Estimates, from a fitted model

Columns: ML-estimated bulk modulus [GPa]; ML-estimated thermal conductivity κ [W m⁻¹ K⁻¹]; ML-estimated volume per atom [Å³]; ML-estimated shear modulus [GPa]; ML-estimated Debye temperature θ_D [K]
Cd1 Ni1 Se3 (Pnma, orthorhombic), 62 1.3 20.7 23 219
CaMn2H17B2, 30 2.1 8.24 20 462
In3Co5, 120 10 14.62 48 290
Mn3 N8 W3, 150 10 11.72 73 385
C4 Ge1 Y4, 110 8.0 16.95 64 438
YbAu6, 130 53 18.37 31 162
Ca2 Li1 Mn3 O8, 130 2.8 10.68 72 556
LaSn4P12 (Im-3), 53 4.1 21.2 33 316
Cs2SeBr6, 14 0.50 34.1 7.1 125
Ag3 I1 S4 W1, 22 0.49 25.7 9 142
Ce2 Ge1 Ni9, 150 6.7 13.86 61 354
O7 Os2 Zn2, 190 5.8 10.94 75 476
As2 Cs2 Mg3 Mn2 Sb2, 28 1.9 29.2 18 209
Fe2 Si2 Sr1, 80 4.7 17.30 57 384
Br1 Yb1, 29 1.7 30.3 18 167
Hf1 I6 N4 Ni3 O30, 36 1.3 13.90 21 267
Al1 C2, 130 49 10.69 75 651
N1 O1 Sb1, 28 5.9 17.89 19 232
W0.92Mo0.08P2, 240 18 14.55 130 562
DyCrGeO5, 170 3.9 11.56 80 528
EuPd2.9Rh0.1Si0.48, 120 15 17.50 40 216
Sr16TeSe5S10, 51 3.7 28.7 32 288
Fe1 Mg1 O2, 150 8.0 9.91 78 622
K2 Mg1 O2 (Cmc21, orthorhombic), 51 2.6 17.19 23 388
C1 Ge1 Ta2 (P63/mmc, hexagonal), 240 29 13.84 110 353
Tm0.25Sc0.75AgS2, 70 0.8 20.2 28 257
Al0.43Ga0.57PO4, 34 3.3 12.99 29 436
Co3 W4, 300 13 13.40 120 371
Ba1 Mg1 O6 Ru2, 130 2.3 12.24 55 399
SmLu0.01Al0.99O3, 190 6.1 10.50 120 594
Mo6 Si1 Te8, 42 1.8 24.9 17 172
C6Se, 31 26 12.82 26 398